Machine-learning estimates, not calculations

formula & symmetry & system & method & result \\
\hline
alpha-aluminum(III) oxide & - & Li$_{\mathrm{Al}}$-Mg$_{\mathrm{Al}}$ pair & ML-predicted HSE06 & E$_{bind}$ for Li$_{\mathrm{Al}}$ (q = 0) + Mg$_{\mathrm{Al}}$ (q = -1) -> (Li$_{\mathrm{Al}}$-Mg$_{\mathrm{Al}}$) (q = -1) (energy released on pairing) 0.38 eV \\
beta-trisilicon tetranitride & - & P$_{\mathrm{Si}}$-Sn$_{\mathrm{Si}}$ pair & ML-estimated HSE06 & E$_{bind}$ for P$_{\mathrm{Si}}$ (q = -3) + Sn$_{\mathrm{Si}}$ (q = -2) -> (P$_{\mathrm{Si}}$-Sn$_{\mathrm{Si}}$) (q = -5) (energy released on pairing) -1.33 eV \\
alpha-quartz SiO2 & P3221 & Al on Si's site next to interstitial Li & estimated HSE06 & E$_{bind}$ for Al$_{\mathrm{Si}}$ (q = 0) + Li$_{\mathrm{i}}$ (q = +1) -> (Al$_{\mathrm{Si}}$-Li$_{\mathrm{i}}$) (q = +1) (energy released on pairing) 0.27 eV \\
2H-WS2 & P63/mmc & Se on S's site next to Y on W's site & ML-estimated HSE06 & E$_{bind}$ for Se$_{\mathrm{S}}$ (q = 0) + Y$_{\mathrm{W}}$ (q = 0) -> (Se$_{\mathrm{S}}$-Y$_{\mathrm{W}}$) (q = 0) (energy released on pairing) 0.12 eV \\
beta-gallium sesquioxide & C2/m, no. 12 & Nb$_{\mathrm{Ga}}$-Si$_{\mathrm{Ga}}$ pair & surrogate HSE06 & E$_{bind}$ for Fermi level at the host's own trapped hole's level (energy released on pairing) -0.5 eV \\
4H-SiC & P63mc & B on Si's site next to Mg on Si's site & estimated HSE06 & E$_{bind}$ for neutral pair from neutral constituents (energy released on pairing) 0.89 eV \\
c-diindium trioxide & - & As$_{\mathrm{In}}$-Sr$_{\mathrm{In}}$ pair & estimated HSE06 & E$_{bind}$ for Fermi level at the host's own trapped hole's level (energy released on pairing) 0.52 eV \\
rutile titanium(IV) oxide & - & Ca$_{\mathrm{Ti}}$-Li$_{\mathrm{i}}$ pair & ML-estimated HSE06 & E$_{bind}$ for Ca$_{\mathrm{Ti}}$ (q = 0) + Li$_{\mathrm{i}}$ (q = +1) -> (Ca$_{\mathrm{Ti}}$-Li$_{\mathrm{i}}$) (q = +1) (energy released on pairing) 0.18 eV \\
baddeleyite-type hafnium(IV) oxide & - & Al$_{\mathrm{Hf}}$-N$_{\mathrm{i}}$ pair & ML-HSE06 & E$_{bind}$ for Fermi energy at the conduction band edge (energy released on pairing) -0.15 eV \\
gallium mononitride & - & Mn$_{\mathrm{Ga}}$-S$_{\mathrm{N}}$ pair & ML-predicted HSE06 & E$_{bind}$ for Mn$_{\mathrm{Ga}}$ (q = +1) + S$_{\mathrm{N}}$ (q = +1) -> (Mn$_{\mathrm{Ga}}$-S$_{\mathrm{N}}$) (q = +2) (energy released on pairing) -0.12 eV \\
cubic yttrium sesquioxide & - & V$_{\mathrm{Y}}$-Co$_{\mathrm{i}}$ pair & estimated HSE06 & E$_{bind}$ for V$_{\mathrm{Y}}$ (q = 0) + Co$_{\mathrm{i}}$ (q = +2) -> (V$_{\mathrm{Y}}$-Co$_{\mathrm{i}}$) (q = +2) (energy released on pairing) 2.13 eV \\
aluminium arsenide & - & Be$_{\mathrm{i}}$-Fe$_{\mathrm{i}}$ pair & ML-HSE06 & E$_{bind}$ for Be$_{\mathrm{i}}$ (q = +2) + Fe$_{\mathrm{i}}$ (q = +1) -> (Be$_{\mathrm{i}}$-Fe$_{\mathrm{i}}$) (q = +3) (energy released on pairing) -0.59 eV \\
gallium monophosphide & - & In$_{\mathrm{Ga}}$-Y$_{\mathrm{Ga}}$ pair & estimated HSE06 & E$_{bind}$ for In$_{\mathrm{Ga}}$ (q = 0) + Y$_{\mathrm{Ga}}$ (q = 0) -> (In$_{\mathrm{Ga}}$-Y$_{\mathrm{Ga}}$) (q = 0) (energy released on pairing) -0.02 eV \\
zinc-blende SiGe & F-43m & Na on Si's site next to a vacancy of Si, an ordered alloy & ML-HSE06 & E$_{bind}$ for Na$_{\mathrm{Si}}$ (q = 0) + V$_{\mathrm{Si}}$ (q = 0) -> (Na$_{\mathrm{Si}}$-V$_{\mathrm{Si}}$) (q = 0) (energy released on pairing) 1.54 eV \\
zinc monoxide & - & Lu$_{\mathrm{Zn}}$-Y$_{\mathrm{Zn}}$ pair & ML-HSE06 & E$_{bind}$ for Fermi energy at the conduction band edge (energy released on pairing) -0.43 eV \\
elemental silicon & - & F$_{\mathrm{i}}$-H$_{\mathrm{i}}$ pair & ML-estimated HSE06 & E$_{bind}$ for neutral pair from neutral constituents (energy released on pairing) 2.07 eV \\